Machine-learning estimates, not calculations

formula; method; work of separation [J/m²]
cubic RbAu(100) on a cubic perovskite KTaO3(100) substrate; ML-estimated r²SCAN+rVV10; 0.87